Surrogate-model predictions

Compound & Method & Remark & Work of separation [J/m²] \\
\hline
Fd-3m LaMg2(111) on Fd-3m YIr2(111) & ML-predicted r2SCAN+rVV10 & - & 3.24 \\
hexagonal YGa2(10-11) on a tetragonal Sn(100) substrate & ML-predicted r2SCAN+rVV10 & - & 1.41 \\
orthorhombic AlGaN2(010) [wurtzite (10-10)] on a wolframite-type ZnWO4(010) substrate & ML-predicted r2SCAN+rVV10 & - & 1.66 \\
rhombohedral Bi2Te2S(0001) on a rhombohedral Bi2Te3(0001) substrate & ML-predicted r2SCAN+rVV10 & - & 0.3 \\
Pm-3n Nb3Sn(111) on Fm-3m SnTe(111) & ML-predicted r2SCAN+rVV10 & this method failed a lab check: work of separation & 2.24 \\
A15 Nb3Au(100) on a cubic TaC(100) substrate & ML-predicted r2SCAN+rVV10 & - & 3.01 \\
Fm-3m Rb2Se(111) on I-42d SiO2(101) & ML-predicted r2SCAN+rVV10 & - & 0.8 \\
rhombohedral Bi(01-12) on an orthorhombic YGe(111) substrate & ML-predicted r2SCAN+rVV10 & - & 1.15 \\
Fd-3m LaNi2(100) on I-4 ZnGa2S4(100) & ML-predicted r2SCAN+rVV10 & this method failed a lab check: work of separation & 2.02 \\
cubic LiBr(100) on a monoclinic PaOBr3(10-1) substrate & ML-predicted r2SCAN+rVV10 & - & 0.17 \\
Pnma ZrPtGe(100) on Pm-3m YMg(110) & ML-predicted r2SCAN+rVV10 & - & 2.91 \\
P-3m1 SrZn2As2(10-11) on Pm-3m BaSnO3(100) & ML-predicted r2SCAN+rVV10 & - & 1.59 \\
bct In(110) on a tetragonal CsN3(101) substrate & ML-predicted r2SCAN+rVV10 & this method failed a lab check: work of separation & 0.31 \\
orthorhombic BaAg2(112) on a tetragonal CdZnTe2(112) [zincblende (110)] substrate & ML-predicted r2SCAN+rVV10 & this method failed a lab check: work of separation & 0.96 \\
YB2(10−11)–Ce(001) interface & ML-predicted r2SCAN+rVV10 & this method has passed no lab check, and failed one on pairs that react & 2.53 \\
rhombohedral SrSn2As2(0001) on a cubic InAs(111)A substrate & ML-predicted r2SCAN+rVV10 & this method failed a lab check: work of separation & 0.74 \\
CaF2-type NiSi2(110) on a hexagonal close-packed Lu(10-10) substrate & ML-predicted r2SCAN+rVV10 & - & 2.97 \\
Pnma TiSi(110) on P-3m1 Zr5Te6(11-20) & ML-predicted r2SCAN+rVV10 & - & 1.74 \\
tetragonal Nb5Se4(110) on a trigonal PtSe2(0001) substrate & ML-predicted r2SCAN+rVV10 & - & 0.64 \\
tetragonal Sn(110) on an α-Ti3SiC2(0001) substrate & ML-predicted r2SCAN+rVV10 & - & 3.39 \\
tetragonal TaAs(101) on an orthorhombic Mo2C(101) substrate & ML-predicted r2SCAN+rVV10 & - & 4.02 \\
t-ZrO2(101) on a trigonal SnS2(0001) substrate & ML-predicted r2SCAN+rVV10 & - & 0.47 \\
hexagonal MoN(10-10) on a L12 NbRh3(110) substrate & ML-predicted r2SCAN+rVV10 & - & 4.42 \\
cubic Ni3Ge(100) on a tetragonal Sr2ZnN2(001) substrate & ML-predicted r2SCAN+rVV10 & this method failed a lab check: work of separation & 1.79 \\
orthorhombic NbB(001) on a cubic K2PdCl6(111) substrate & ML-predicted r2SCAN+rVV10 & this method failed a lab check: work of separation & 1.74 \\
hexagonal Nb2AlC(0001) on an orthorhombic BaZnOS(010) substrate & ML-predicted r2SCAN+rVV10 & this method failed a lab check: work of separation & 1.77 \\
tetragonal CdSnAs2(100) on an orthorhombic CaCl2(010) substrate & ML-predicted r2SCAN+rVV10 & - & 0.33 \\
Fm-3m HoS(100) on Cmcm TiSi2(001) & ML-predicted r2SCAN+rVV10 & - & 1.49 \\
Fm-3m NiSi2(110) on I-42d CuGaSe2(110) & ML-predicted r2SCAN+rVV10 & this method failed a lab check: work of separation & 1.24 \\
hexagonal Zn(0001) on a tetragonal FePt(101) substrate & ML-predicted r2SCAN+rVV10 & - & 3.33 \\
cubic HfB12(110) on a B2 TmTl(110) substrate & ML-predicted r2SCAN+rVV10 & - & 3.36 \\
Fd-3m Ge(100) on P213 RuSi(110) & ML-predicted r2SCAN+rVV10 & - & 2.2 \\